Task: estimate the ML model of the study of a defect (r2SCAN, against HSE06's band edges) result for Tm replacing In (Tm_In) in indium aluminum nitride InAlN2 in Pna2_1, no. 33 (remark: further charges may be stable).
Answer: energy of formation of the defect with the Fermi energy at the gap centre, in the growth limit that favours it 0.72 eV

Q: What does ML-r2SCAN with HSE06 band edges give for Tb replacing Mg (Tb_Mg) in strontium magnesium sulfide SrMg2S3 in P-3m1, no. 164 (at the allowed chemical potentials that minimize its formation energy) (remark: further charges may be stable)?
A: The E_form (EF at midgap) is -0.91 eV.

Q: What does ML-r2SCAN with HSE06 band edges give for Mg on S's site in Cu2ZnGeSe2S2 in Pmn21 (in the growth that favours it most) (remark: further charges may be stable)?
A: The E_form (EF at midgap) is 2.67 eV.

Task: estimate the ML-r2SCAN with HSE06 band edges result for Br on Te's site in BeTe in F-43m (in the growth that favours it most) (remark: further charges may be stable).
Answer: E_form (EF at midgap) 1.25 eV

Q: What does ML-r2SCAN with HSE06 band edges give for Mg replacing Na (Mg_Na) in NaPO3 in P-1, no. 2 (at the allowed chemical potentials that minimize its formation energy) (remark: further charges may be stable)?
A: The E_form (EF at midgap) is 0.52 eV.

Q: What does ML-r2SCAN+rVV10 with HSE06 band edges give for Pd replacing Zn (Pd_Zn) in mercury zinc sulfide HgZn3S4 in P-43m, no. 215 (at the allowed chemical potentials that minimize its formation energy) (remark: further charges may be stable)?
A: The E_form (EF at midgap) is 1.27 eV.

Task: estimate the ML-r2SCAN with HSE06 band edges result for Cu replacing Li (Cu_Li) in lithium rhenium oxide Li5ReO6 in C2/m, no. 12 (at the allowed chemical potentials that minimize its formation energy) (remark: further charges may be stable).
Answer: E_form (EF at midgap) -0.39 eV

Q: What does ML-r2SCAN+rVV10 with HSE06 band edges give for antisite F on the Sb sublattice (F_Sb) in Zn2SbF in P2_1/c, no. 14 (at the allowed chemical potentials that minimize its formation energy) (remark: further charges may be stable)?
A: The E_form (EF at midgap) is 1.25 eV.

Q: What does an ML model of the study of a defect (r2SCAN+rVV10, against HSE06's band edges) give for an interstitial N atom (N_i) in GeI2 in R-3m, no. 166 (remark: further charges may be stable)?
A: The energy of formation of the defect with the Fermi energy at the gap centre, in the growth limit that favours it is 2.80 eV.

Q: What does an ML model of the study of a defect (r2SCAN+rVV10, against HSE06's band edges) give for interstitial Be in HgCd3S4 in P-43m (remark: further charges may be stable)?
A: The energy of formation of the defect with the Fermi energy at the gap centre, in the growth limit that favours it is 1.15 eV.

Task: estimate the ML-r2SCAN with HSE06 band edges result for Si replacing Ga (Si_Ga) in barium gallium oxide BaGa4O7 in Pmn2_1, no. 31 (at the allowed chemical potentials that minimize its formation energy) (remark: further charges may be stable).
Answer: E_form (EF at midgap) -1.16 eV

Task: estimate the ML-r2SCAN with HSE06 band edges result for Si on Cs's site in CsLaSiO4 in P21/c (in the growth that favours it most) (remark: further charges may be stable).
Answer: E_form (EF at midgap) 2.60 eV

Q: What does ML-r2SCAN with HSE06 band edges give for an interstitial H atom (H_i) in barium zirconium oxide BaZrO3 in Pm-3m, no. 221 (at the allowed chemical potentials that minimize its formation energy) (remark: further charges may be stable)?
A: The E_form (EF at midgap) is 0.93 eV.

Q: What does ML-r2SCAN with HSE06 band edges give for Li replacing Sr (Li_Sr) in SrSnSi3O9 in P-6c2, no. 188 (at the allowed chemical potentials that minimize its formation energy) (remark: further charges may be stable)?
A: The E_form (EF at midgap) is 1.01 eV.

Q: What does ML-r2SCAN with HSE06 band edges give for Ni on Sr's site in Sr2In2O5 in C2/m (in the growth that favours it most) (remark: further charges may be stable)?
A: The E_form (EF at midgap) is 1.09 eV.

Q: What does an ML model of the study of a defect (r2SCAN+rVV10, against HSE06's band edges) give for Ge replacing As (Ge_As) in AsS in Pbcn, no. 60 (remark: further charges may be stable)?
A: The energy of formation of the defect with the Fermi energy at the gap centre, in the growth limit that favours it is 0.59 eV.

Task: estimate the ML-r2SCAN with HSE06 band edges result for Nb replacing Zr (Nb_Zr) in ZrVGe2O7 in C2, no. 5 (at the allowed chemical potentials that minimize its formation energy) (remark: further charges may be stable).
Answer: E_form (EF at midgap) 1.04 eV

Task: estimate the ML-r2SCAN+rVV10 with HSE06 band edges result for Zn replacing Sn (Zn_Sn) in barium copper tin selenide BaCu2SnSe4 in P3_121, no. 152 (at the allowed chemical potentials that minimize its formation energy) (remark: further charges may be stable).
Answer: E_form (EF at midgap) 0.81 eV

Task: estimate the ML-r2SCAN with HSE06 band edges result for Y replacing Ru (Y_Ru) in ruthenium aluminum silicide Ru3Al2Si3 in P-1, no. 2 (at the allowed chemical potentials that minimize its formation energy) (remark: further charges may be stable).
Answer: E_form (EF at midgap) 4.46 eV

Q: What does ML-r2SCAN+rVV10 with HSE06 band edges give for Sm on Cd's site in Cd7ZnTe8 in F-43m (in the growth that favours it most) (remark: further charges may be stable)?
A: The E_form (EF at midgap) is 1.14 eV.

Task: estimate the ML-r2SCAN with HSE06 band edges result for Cl replacing Te (Cl_Te) in CuGaTeSe in Cc, no. 9 (at the allowed chemical potentials that minimize its formation energy) (remark: further charges may be stable).
Answer: E_form (EF at midgap) 1.30 eV

Task: estimate the ML-r2SCAN with HSE06 band edges result for F replacing Te (F_Te) in Li3GeSb3Te7 in P3m1, no. 156 (at the allowed chemical potentials that minimize its formation energy) (remark: further charges may be stable).
Answer: E_form (EF at midgap) 1.49 eV

Task: estimate the ML model of the study of a defect (r2SCAN, against HSE06's band edges) result for N vacancy in TiGe2N4 in P4122 (remark: further charges may be stable).
Answer: energy of formation of the defect with the Fermi energy at the gap centre, in the growth limit that favours it 0.36 eV

Task: estimate the ML model of the study of a defect (r2SCAN, against HSE06's band edges) result for an interstitial H atom (H_i) in BAs in F-43m, no. 216 (remark: further charges may be stable).
Answer: energy of formation of the defect with the Fermi energy at the gap centre, in the growth limit that favours it 3.07 eV